# Predictions of a model fitted to DFT for materials that may not exist (not simulated directly)

BiScxIn1−xO3 (x = 0.75)/PbZrO3 heterostructure on K0.5Na0.5Nb0.5Sb0.5O3(001) / an ML model of a dielectric-dependent hybrid with spin–orbit coupling (remark: this method failed a lab check) / Ev(BiSc0.75In0.25O3) - Ev(PbZrO3) 0.02 eV